| Compound | Functional | Remark | Valence band lineup (TbN measured from Ba2ZnSb2) [eV] |
|---|---|---|---|
| Ba2ZnSb2(110) with a TbN(100) overlayer | ML-r2SCAN+rVV10 with HSE06 band edges | 4f levels left out | -0.91 |